Y3ONSe2 (C2/m) by ML-r2SCAN -> mh* 1.29 m0
ordered NbRhGe0.5Si0.5 (Pm) by ML-r2SCAN -> mh* 0.74 m0
Sr3AcY2O8 (P-1) by ML-r²SCAN+U -> mh* 4.0 m0
Al2NbO5 (Pnnm) by ML-r2SCAN -> mh* 4.0 m0
NaPrO2 (I41/amd) by ML-r²SCAN+rVV10 -> mh* 1.40 m0
Sr2Zn2O2TeS (P3m1) by ML-r2SCAN -> mh* 0.60 m0
OsFe2P12 (C2/c) by ML-r2SCAN -> mh* 1.00 m0
TlH21C15Br4 (P-3) by ML-r²SCAN+rVV10 -> mh* 2.01 m0
C15H10F2O (P-1) by ML-r²SCAN+rVV10 -> mh* 8.8 m0
C14H18Cl2Co6O6 (P-1) by ML-r²SCAN+rVV10 -> mh* 20.9 m0
MnGaO3 (Cmcm) by ML-r²SCAN+U -> mh* 3.01 m0
Fr3HI2 (P-3m1) by ML-r²SCAN+rVV10 -> mh* 6.4 m0
C4H7N5O (P-1) by ML-r²SCAN+rVV10 -> mh* 6.6 m0
BaLaZnNbO6 (F-43m) by ML-r2SCAN -> mh* 1.45 m0
ScZnAsO (P4/nmm) by ML-r²SCAN, without spin-orbit coupling, averaged at 300 K, over all directions -> direction-averaged hole mass 0.38 m0
Ca2NbN3 (Cmce) by ML-HSE06 with spin-orbit coupling where it matters, averaged at 300 K, over all directions -> ⟨mh*⟩ (HSE06) 1.06 m0
ZnSbSe3F6 (C2/m) by ML-r²SCAN+rVV10 -> mh* 2.48 m0
AgNbWO6 (P-31c) by ML-r2SCAN -> mh* 1.23 m0
C15H11NO3P (P-1) by ML-r²SCAN+rVV10 -> mh* 9.1 m0
Pb2ScPaSe6 (R3) by ML-r²SCAN+rVV10 -> mh* 1.11 m0
Rb2Cd2Si2O7 (P-31m) by ML-r2SCAN -> mh* 2.47 m0
Na2Ca2NiH6 (Pnma) by ML-r2SCAN -> mh* 3.00 m0
CaBi2PtO6 (R3) by ML-r2SCAN -> mh* 3.08 m0
ZnFeS(AsS4) (Cc) by ML-r²SCAN+U -> mh* 2.58 m0